# Estimates from a network trained on simulations for real and hypothetical materials (not simulated directly)

[ML-r2SCAN meta-GGA] AgCuInY5 (I4/mcm), (321)-oriented surface: surface energy γ = 1.15 J m⁻²
[ML-r²SCAN+rVV10] La6Se5 (C2/m): enthalpy of formation = -2.03 eV/atom
[ML-r²SCAN+rVV10 with HSE06 band edges] Im-3m Fe(100) on a P4/nmm BiOBr(001) substrate (remark: this method failed a lab check): barrier height ΦBn = -0.57 eV
[ML-HSE06 hybrid DFT] ordered AgAlTe0.5Se1.5 (C2) (remark: without LO-TO splitting): highest-frequency Γ mode without LO–TO splitting = 368 cm^-1
[ML-r2SCAN meta-GGA] HfPt12In3 (P4/mmm): intraband plasma frequency = 3.47 eV
[ML-r²SCAN with HSE06's shift] amorphous Si17.3Ge11.3Hf4.7O66.7 (remark: a learned potential made the glass; this method failed a lab check): predicted Tauc bandgap Eg = 5.76 eV
[ML-r²SCAN with hybrid band edges] SiGe channel with an amorphous Nb0.8Mg0.2O1.89N0.21 dielectric (remark: a learned potential made the glass; this method failed a lab check): conduction band offset (insulator minus the semiconductor) = 0.50 eV
[ML-r²SCAN+rVV10] Sr2OCl2 (Ibam) (remark: without LO-TO splitting): highest-frequency Γ mode without LO–TO splitting = 474 cm^-1